These calculated values have been blurred a little, so none is exact.

In the case of diffusion of the Ga_Sc-V_Sc complex in bixbyite scandium(III) oxide (triply negative), the 3D migration energy barrier Em from approximate HSE06 hybrid DFT is 2.27 eV.
Our approximate r2SCAN meta-GGA estimate of the 3D migration energy barrier Em for diffusion of the S_N-V_N complex in β-trisilicon tetranitride (doubly positive) is 5.27 eV.
The approximate HSE06 hybrid DFT prediction for the ΔEm ([0 0 1] direction) of Fe_i diffusion in corundum aluminium oxide (doubly positive) (remark: At the highest saddle the closed shell isn't the lowest electronic state; If the spin changes on the way, to 4 unpaired electrons, the barrier in r2SCAN could be as low as 3.06 eV; If the spin changes on the way, to 4 unpaired electrons, the barrier in HSE06 could be as low as 2.54 eV; If the spin changes on the way, to 2 unpaired electrons, the barrier in r2SCAN in the smaller cell could be as low as 3.61 eV) is about 4.1 eV.
Within approximate HSE06 hybrid DFT, the 3D migration energy barrier Em for Ni_i diffusion in tetragonal strontium titanium oxide (doubly positive) (remark: At the highest saddle the closed shell isn't the lowest electronic state; If the spin changes on the way, to 2 unpaired electrons, the barrier in r2SCAN could be as low as 1.77 eV; If the spin changes on the way, to 2 unpaired electrons, the barrier in HSE06 could be as low as 1.78 eV) comes to 2.79 eV.
The approximate r2SCAN meta-GGA ΔEm ([0 1 0] direction) for Ga migration by the vacancy mechanism in Al2O3 (C2/m, θ-phase, on Al's site, paired with a vacancy of Al, charge -3) is about 2.5 eV.
The approximate r2SCAN meta-GGA 3D migration energy barrier Em for C_i diffusion in bcc wolfram is 2.23 eV.
